Machine-learning estimates, not calculations

{"compound": "baddeleyite (zirconium oxide)", "system": "pair made of a potassium-on-zirconium substitution and a lithium-on-zirconium substitution (K_Zr–Li_Zr)", "method": "surrogate HSE", "binding energy E_b for neutral defects (positive = bound) [eV]": 2.36}
{"compound": "carbon (C)", "space_group": "Fd3̄m", "system": "silicon–vacancy pair moving on the carbon sublattice, diamond-cubic, q=0", "method": "estimated r²SCAN", "migration barrier [eV]": 8.23}
{"compound": "yttrium trifluoride (YF₃)", "space_group": "Pnma", "system": "sulfur–vacancy pair moving on the fluorine sublattice, orthorhombic, q=0", "method": "surrogate HSE", "migration barrier [eV]": 0.92}
{"compound": "germanium (Ge)", "space_group": "Fd3̄m", "system": "interstitial silicon (Siᵢ) diffusion, diamond-cubic, q=+2", "method": "ML-estimated HSE", "migration barrier [eV]": 1.09}
{"compound": "4H-carborundum", "system": "pair made of an aluminum-on-silicon substitution and a palladium-on-carbon substitution (Al_Si–Pd_C)", "method": "ML-estimated HSE", "binding energy E_b for Al_Si⁰ + Pd_C³⁺ -> (Al_Si-Pd_C)³⁺ (positive = bound) [eV]": 1.91}
{"compound": "wurtzite aluminium nitride", "space_group": "P6₃mc", "system": "pair made of an indium-on-aluminum substitution and a missing aluminum atom (In_Al–v_Al)", "method": "ML-estimated HSE", "binding energy E_b for n-type limit, E_F = E_c (positive = bound) [eV]": 0.15}
{"compound": "beta-gallia", "space_group": "C2/m", "system": "pair made of a carbon-on-gallium substitution and an yttrium-on-gallium substitution (C_Ga–Y_Ga)", "method": "surrogate HSE", "remark": "shallow levels aren't counted", "(2+/+) double donor level above the valence band [eV]": 0.48}
{"compound": "scandium(III) oxide (Sc₂O₃)", "space_group": "Ia3̄", "system": "interstitial boron (Bᵢ) diffusion, bixbyite, q=-1", "method": "surrogate HSE", "migration barrier [eV]": 1.98}
{"compound": "B4 zinc(II) oxide", "system": "pair made of a bromine-on-oxygen substitution and a gallium-on-zinc substitution (Br_O–Ga_Zn)", "method": "surrogate HSE", "binding energy E_b for Br_O⁺ + Ga_Zn⁺ -> (Br_O-Ga_Zn)²⁺ (positive = bound) [eV]": -0.78}
{"compound": "rutile titania", "system": "pair made of a carbon-on-titanium substitution and an interstitial beryllium atom (C_Ti–Beᵢ)", "method": "surrogate HSE", "remark": "shallow levels aren't counted", "(3+/2+) triple donor level below the conduction band [eV]": 3.05}
{"compound": "zircon-type ZrSiO₄", "system": "pair made of a boron-on-silicon substitution and a missing silicon atom (B_Si–v_Si)", "method": "estimated HSE", "remark": "shallow levels aren't counted", "(0/-) acceptor level below the conduction band [eV]": 4.81}
{"compound": "alpha-stannous oxide", "space_group": "P4/nmm", "system": "pair made of an arsenic-on-tin substitution and a zirconium-on-tin substitution (As_Sn–Zr_Sn)", "method": "surrogate HSE", "binding energy E_b for E_F = E_v + E_g/2 (positive = bound) [eV]": 0.11}
{"compound": "elemental silicon-I", "system": "pair made of a substitutional platinum dopant and a native silicon interstitial (Pt_Si–Siᵢ)", "method": "surrogate HSE", "remark": "shallow levels aren't counted", "(2+/+) double donor level above the valence band [eV]": 0.23}
{"compound": "ZnSe", "space_group": "F-43m", "system": "Ge migration by the interstitial mechanism, zinc-blende, charge +4", "method": "estimated HSE", "migration barrier [eV]": 1.71}
{"compound": "InGaZnO4", "space_group": "P2/m", "system": "Mg on Ga's site next to Sn on In's site, an ordered alloy", "method": "surrogate HSE", "binding energy E_b for Mg_Ga⁰ + Sn_In⁺ -> (Mg_Ga-Sn_In)⁺ (positive = bound) [eV]": 0.04}
{"compound": "HfO2", "space_group": "Pca21", "system": "P on O's site next to Sc on Hf's site", "method": "ML-predicted HSE", "binding energy E_b for n-type limit, E_F = E_c (positive = bound) [eV]": -0.17}
{"compound": "alpha-aluminium oxide", "system": "pair made of a titanium-on-aluminum substitution and an interstitial cobalt atom (Ti_Al–Coᵢ)", "method": "ML-estimated HSE", "binding energy E_b for Ti_Al⁺ + Coᵢ⁺ -> (Ti_Al-Coᵢ)²⁺ (positive = bound) [eV]": -0.18}
{"compound": "CdTe", "space_group": "F-43m", "system": "Mn migration by the vacancy mechanism, zinc-blende, on Cd's site, paired with a vacancy of Cd, charge -3", "method": "ML-predicted HSE", "migration barrier [eV]": 1.17}
{"compound": "zincblende gallium(III) phosphide", "system": "pair made of an interstitial carbon atom and an interstitial iron atom (Cᵢ–Feᵢ)", "method": "ML-predicted HSE", "binding energy E_b for Cᵢ⁰ + Feᵢ⁰ -> (Cᵢ-Feᵢ)⁰ (positive = bound) [eV]": 1.15}
{"compound": "zincblende indium(III) phosphide", "space_group": "F4̄3m", "system": "pair made of a nitrogen-on-phosphorus substitution and a silicon-on-indium substitution (N_P–Si_In)", "method": "surrogate HSE", "binding energy E_b for neutral defects (positive = bound) [eV]": -0.09}
{"compound": "ZnTe", "space_group": "F-43m", "system": "Sn migration by the vacancy mechanism, zinc-blende, on Zn's site, paired with a vacancy of Zn, charge 0", "method": "ML-estimated r²SCAN", "migration barrier [eV]": 1.5}
{"compound": "cubic boron monoarsenide", "space_group": "F4̄3m", "system": "pair made of a phosphorus-on-boron substitution and an interstitial manganese atom (P_B–Mnᵢ)", "method": "surrogate HSE", "binding energy E_b for P_B⁺ + Mnᵢ⁰ -> (P_B-Mnᵢ)⁺ (positive = bound) [eV]": 0.64}
{"compound": "dicopper oxide (Cu₂O)", "space_group": "Pn3̄m", "system": "pair made of an arsenic-on-copper substitution and a gallium-on-oxygen substitution (As_Cu–Ga_O)", "method": "surrogate HSE", "remark": "shallow levels aren't counted", "(+/0) donor level above the valence band [eV]": 1.28}
{"compound": "A-lanthanum(III) oxide", "system": "pair made of a beryllium-on-lanthanum substitution and an iron-on-lanthanum substitution (Be_La–Fe_La)", "method": "ML-predicted HSE", "binding energy E_b for Be_La⁻ + Fe_La³⁻ -> (Be_La-Fe_La)⁴⁻ (positive = bound) [eV]": 0.17}